Estimates, from a fitted model

# ML-estimated band-gap energy [eV]; ML-estimated characteristic Debye temperature [K]; ML-estimated linear thermal expansion coefficient [10⁻⁶/K]
V2Cu2.4Ni0.6O8 (P-1) is 1.87, 407, 9.0
SbGe₂₄H₅₆I₉O₄ is 3.11, 166, 25.1
Sr3Sn0.3Bi2.7Se8 is 0.83, 192, 16.4
Cd(TcO4)2 is 3.25, 229, 22.2
Ba₅Cr₂PbMoO₁₃ is 1.82, 316, 13.2
K6Ta3.2Nb0.8S22 is 1.95, 197, 28.0
Ni2Se3O8 is 4.09, 372, 14.4
Li₂Al₂SiSe₆ is 3.62, 256, 11.6
GaCoO3 (R-3c) is 2.11, 592, 8.5
calcium gadolinium tin oxide CaGd₂Sn₃O₁₀ is 4.64, 488, 8.4
AlSb₀.₁₅As₀.₈₅ is 1.83, 370, 4.2
Na2Si1.98Ge0.02Hg3S8 is 2.87, 195, 14.8
K2Na3GeP3 (Pnma) is 1.66, 293, 26.2
GaAs₀.₁Sb₀.₉ is 0.65, 276, 6.5
Na₀.₃K₀.₇SbSe₂ (Pnma) is 1.56, 162, 27.5
In₀.₅P₀.₅Ga₀.₈₃As₀.₁₇ is 0.86, 262, 11.5
La2Mn2S2O3 is 1.74, 311, 13.0
potassium palladium selenide KPd₂Se₃ is 1.21, 166, 24.1
samarium manganese barium sulfide Sm₂MnBaS₆ (P2₁/c) is 1.64, 266, 14.2
potassium sodium palladium chloride K₂Na₄Pd₃Cl₁₂ is 1.77, 202, 42.2
CuClO₄ (Cmcm) is 2.95, 323, 24.0
Pb0.4Pt0.6O2 is 1.24, 340, 4.7
zirconium tin sulfide Zr₀.₈₅Sn₀.₁₅S₂ is 1.62, 271, 11.3
Rb₀.₈Cs₃.₂GeS₄ is 3.21, 145, 28.6
Rb₆Zn₅Si₆Se₂₀ is 2.89, 181, 21.6
strontium magnesium lead selenide Sr₀.₂₅Mg₀.₇₅PbSe₃ (Pnma) is 1.07, 195, 16.1
HPb2N3 is 1.32, 211, 14.5
thallium niobium telluride Tl₃NbTe₄ (I-43m) is 1.11, 107, 22.9
Pb₀.₉₆Ge₀.₀₄Se is 0.23, 167, 19.5
cerium tin strontium sulfide Ce₂Sn₀.₉Sr₀.₁S₅ is 1.56, 288, 14.0
rubidium terbium copper sulfide RbTb₂CuS₄ is 1.96, 268, 14.3
Zr0.9Ti0.1Se2 is 0.82, 218, 14.4